Predictions of a model fitted to DFT for possibly hypothetical materials

compound & symmetry & case & functional & remark & (+/0) donor level above the valence band [eV] \\
\hline
indium monoselenide & No. 12 & chlorine incorporated on the selenium sublattice (ClSe) & ML-HSE06 & further charges may be stable & 1.57 \\
Ca$_{2}$PtSnO$_{6}$ & No. 14 & interstitial hydrogen (H$_{\mathrm{i}}$) & ML-HSE06 & further charges may be stable & 2.15 \\
Mg$_{7}$Zn$_{3}$O$_{10}$ & No. 47 & vacant oxygen site (VO) & ML-HSE06 & further charges may be stable & 2.51 \\
BaAuGaSe3 & P4/mcc & As on Se's site & ML-HSE06 & further charges may be stable & 0.27 \\